Machine-learning estimates, not calculations

Calculations on Cd substituting for Si next to Sr on the Si site in α-quartz SiO2 with surrogate HSE06 yield a complex binding energy, Cd_Si(-2) + Sr_Si(-2) → Cd_Si–Sr_Si(-4) of -2.02 eV. Calculations on Al on Hf's site next to interstitial F in polar orthorhombic HfO2 with surrogate HSE06 yield a defect-pair binding energy for Al_Hf(0) + F_i(0) → Al_Hf–F_i(0) of 1.5 eV. With ML-predicted HSE06, we obtain for Zn on Ga's site next to interstitial Na in β-Ga2O3 a binding energy with pair and constituents neutral of 3.92 eV. Calculations on the 1NN complex of the W_Ga substitutional defect with one Ga atom in an interstitial position in wurtzite GaN [P63mc] with ML-HSE06 yield a binding energy of the complex formed via W_Ga(+1) + Ga_i(+2) → W_Ga–Ga_i(+3) of 0.67 eV. With ML-estimated HSE06, we obtain for Sr on Zr's site next to Ti on Hf's site in HfZrO4 [Pc] (an ordered alloy) a binding energy (positive if they attract) (Sr_Zr(-2) + Ti_Hf(-1) → Sr_Zr–Ti_Hf(-3)) of -0.13 eV.